Machine-learning estimates, not calculations

Task: estimate the estimated DFT (r2SCAN) result for Ru_i migration in carborundum (P6_3mc, no. 186) (4H, net charge +4).
Answer: migration barrier 3.14 eV

Q: What does ML-predicted DFT (r2SCAN) give for the Ta–vacancy pair moving on the Al sublattice in aluminium nitride (P6_3mc, no. 186) (wurtzite, singly negative)?
A: The migration barrier is 3.04 eV.

Q: What does ML-hybrid DFT (HSE06) give for I_i migration in beryllia (P6_3mc, no. 186) (wurtzite, singly negative)?
A: The migration barrier is 2.07 eV.

Task: estimate the ML-predicted DFT (r2SCAN) result for Ca_i migration in boron monoarsenide (F-43m, no. 216) (zinc-blende, doubly positive).
Answer: migration barrier 1.82 eV

Task: estimate the ML-predicted DFT (r2SCAN) result for Bi migration by the interstitial mechanism in MgO (Fm-3m) (rock-salt, charge +3).
Answer: migration barrier 2.31 eV

Q: What does surrogate hybrid DFT (HSE06) give for Ru_i migration in zinc(II) selenide (F-43m, no. 216) (zinc-blende, net charge +4)?
A: The migration barrier is 1.48 eV.

Q: What does surrogate DFT (r2SCAN) give for Ta migration by the interstitial mechanism in Ge (Fd-3m) (diamond-cubic, charge +3)?
A: The migration barrier is 1.44 eV.

Task: estimate the estimated DFT (r2SCAN) result for Fe migration by the interstitial mechanism in Al2O3 (C2/m) (θ-phase, charge 0).
Answer: migration barrier 0.18 eV